Estimates for ideal, clean interfaces

Within ML-estimated r²SCAN+rVV10, a CrSb (10-10) (P6<sub>3</sub>/mmc)/Ti<sub>2</sub>GaC (0001) (P6<sub>3</sub>/mmc) junction is found to have an interface separation energy of 3.1 J/m².
Fm-3m Pt(111) on P63/mmc Tm(10-10) was studied in ML-estimated r²SCAN+rVV10, where its interface separation energy equals 5.3 J/m².
Fm-3m HfN(100) on Fm-3m K2O(111) was studied in ML-estimated r²SCAN+rVV10 (remark: this method failed a lab check: work of separation), where its interface separation energy equals 0.3 J/m².
an AuZn (111) (Pm-3m)/YOF (01-12) (R-3m) junction was studied in ML-estimated r²SCAN+rVV10 (remark: this method failed a lab check: work of separation), where its interface separation energy equals 0.8 J/m².
a Rh (111) (Fm-3m)/Li (110) (Im-3m) junction was studied in ML-estimated r²SCAN+rVV10, where its interface separation energy equals 2.7 J/m².
a VTc (100) (Pm-3m)/Bi<sub>2</sub>Te<sub>3</sub> (0001) (R-3m) junction was studied in ML-estimated r²SCAN+rVV10 (remark: this method failed a lab check: work of separation), where its interface separation energy equals 2.3 J/m².
a Ti<sub>5</sub>Si<sub>4</sub> (100) (P4<sub>1</sub>2<sub>1</sub>2)/ZrPtGe (001) (Pnma) junction was studied in ML-estimated r²SCAN+rVV10, where its interface separation energy equals 4 J/m².
a Te<sub>2</sub>O<sub>5</sub> (001) (P2<sub>1</sub>)/SmSI (0001) (R-3m) junction was studied in ML-estimated r²SCAN+rVV10, where its interface separation energy equals 0.1 J/m².
P4/nmm CuMnAs(100) on Pmn21 TaIrTe4(001) was studied in ML-estimated r²SCAN+rVV10, where its interface separation energy equals 0.9 J/m².
Within ML-estimated r²SCAN+rVV10, a BaO (100) (Fm-3m)/CaF<sub>2</sub> (111) (Fm-3m) junction is found to have an interface separation energy of 0.3 J/m².
Within ML-estimated r²SCAN+rVV10, a Ru<sub>7</sub>B<sub>3</sub> (11-20) (P6<sub>3</sub>mc)/HfMo<sub>2</sub> (110) (Fd-3m) junction is found to have an interface separation energy of 5.7 J/m².
Sc(0001) on N-ended Ti3AlN(001) (antiperovskite structure) was studied in ML-estimated r²SCAN+rVV10 (remark: this method has passed no lab check, and failed one on pairs that react), where its work of interfacial separation per unit area equals 3.1 J/m².
Within ML-estimated r²SCAN+rVV10, an IrGe<sub>4</sub> (0001) (P3<sub>1</sub>21)/Zr (10-10) (P6<sub>3</sub>/mmc) junction is found to have an interface separation energy of 4 J/m².
Within ML-estimated r²SCAN+rVV10, a TiRu (100) (Pm-3m)/CuInS<sub>2</sub> (110) (I-42d) junction (remark: this method failed a lab check: work of separation) is found to have an interface separation energy of 2.6 J/m².
Within ML-estimated r²SCAN+rVV10, Au (111)/Ti-terminated Ti<sub>5</sub>Si<sub>3</sub> (0001) (Mn5Si3 structure) (remark: this method has passed no lab check, and failed one on pairs that react) is found to have a work of interfacial separation per unit area of 3.3 J/m².
Within ML-estimated r²SCAN+rVV10, a CoSn<sub>2</sub> (101) (I4/mcm)/GaSb (110) (F-43m) junction (remark: this method failed a lab check: work of separation) is found to have an interface separation energy of 0.9 J/m².
Fm-3m HfC(100) on P42/mnm MoO2(001) was studied in ML-estimated r²SCAN+rVV10, where its interface separation energy equals 1.7 J/m².
a PbI<sub>2</sub> (0001) (P6<sub>3</sub>mc) [4H polytype]/NbBO<sub>4</sub> (110) (I4<sub>1</sub>/amd) junction was studied in ML-estimated r²SCAN+rVV10, where its interface separation energy equals 0.2 J/m².
a CuAl (001) (C2/m)/SrHCl (001) (P4/nmm) junction was studied in ML-estimated r²SCAN+rVV10 (remark: this method failed a lab check: work of separation), where its interface separation energy equals 0.5 J/m².
Within ML-estimated r²SCAN+rVV10, a LaPb<sub>3</sub> (100) (Pm-3m)/CaTi<sub>2</sub>O<sub>4</sub> (001) (Cmcm) junction is found to have an interface separation energy of 1.2 J/m².
a W (110) (Im-3m)/LiC (101) (Immm) junction was studied in ML-estimated r²SCAN+rVV10 (remark: this method failed a lab check: work of separation), where its interface separation energy equals 2.3 J/m².
I-42m Zr3GeO8(101) on Pbca ZnAs(010) was studied in ML-estimated r²SCAN+rVV10, where its interface separation energy equals 1.2 J/m².
Within ML-estimated r²SCAN+rVV10, a NdMg<sub>2</sub> (111) (Fd-3m)/Ag<sub>3</sub>Sn (100) (Pmmn) junction is found to have an interface separation energy of 2 J/m².
Within ML-estimated r²SCAN+rVV10, a Pt<sub>2</sub>Ge<sub>3</sub> (100) (Pnma)/SrAg<sub>5</sub> (10-10) (P6/mmm) junction is found to have an interface separation energy of 2 J/m².